Machine-learning estimates, not calculations

- P6/mmm BaAg5(0001) on Pmmn Ag3Sn(100): ML-r2SCAN+rVV10 work of separation 1.84 J/m²
- palladium (001) deposited on lithium chloride (001): ML-r2SCAN+rVV10 (remark: this method failed a lab check: a work of adhesion's change between two substrates) work of separation 0.61 J/m²
- TaMoN (001) [P4/nmm]/SiC2N4 (100) [Pn-3m] junction: ML-r2SCAN+rVV10 (remark: this method failed a lab check: work of separation) work of separation 1.3 J/m²
- niobium (111) [Im-3m]/BeO2H2 (101) [P2_12_12_1] junction: ML-r2SCAN+rVV10 (remark: this method failed a lab check: work of separation) work of separation 1.26 J/m²
- tantalum diboride (0001) [P6/mmm]/Ta2Ni (101) [I4/mcm] junction: ML-r2SCAN+rVV10 work of separation 5.11 J/m²
- Pd2B (010) [Pnnm]/CuMnAs (100) [P4/nmm] junction: ML-r2SCAN+rVV10 work of separation 2.28 J/m²
- Fm-3m Al(111) on Pm-3m NdZn(110): ML-r2SCAN+rVV10 work of separation 2.08 J/m²
- tantalum tetratelluride (100) [P4/mcc]/RuGe (100) [P2_13] junction: ML-r2SCAN+rVV10 (remark: this method failed a lab check: work of separation) work of separation 1.3 J/m²